Q: What does ML-r2SCAN meta-GGA give for AgRhSc3 (Cmcm, #63)?
A: The plasma frequency is 3.29 eV.